ML estimates (not calculations).

Ga1 O6 Rb1 Ti2 [No. 148] / ML-PBE0 / electronic part of the relative permittivity (εel) 3.34